ML estimates for possibly hypothetical materials (not first-principles results).

Compound; Space group; Case; Method; Remark; Result
Cu2 O7 S2(010) slab; C2/c; from the bulk band edges; ML-HSE06; -; valence band maximum below the vacuum level 7.00 eV
I4/mmm diplatinum silicide (100) on top of Pnnm ruthenium diantimonide (010); -; -; ML-r²SCAN+rVV10 with HSE06 band edges; this method failed a lab check; n-type Schottky barrier height -0.13 eV
H1 N2 O2 P1 Ra2; Pnma; temp. 300 K; ML-r²SCAN; -; κ_lat without phonon-isotope scattering 1.62 W m-1 K-1
Li7NbSe2; R3m; -; ML-r²SCAN+rVV10; -; shear modulus 15.9 GPa